Machine-learning estimates, not calculations

Calculations on the Br_O-N_i pair in monoclinic HfO2 with ML-predicted HSE06 (remark: shallow levels aren't counted) yield a transition level above valence band (+4/+3) of 1.06 eV.
With surrogate HSE06, we obtain for a vacancy on the C sublattice next to the Ni_C substitutional defect in 4H-SiC [P63mc] a defect-pair binding energy for Ni_C(0) + v_C(+1) → Ni_C–v_C(+1) of 2.46 eV.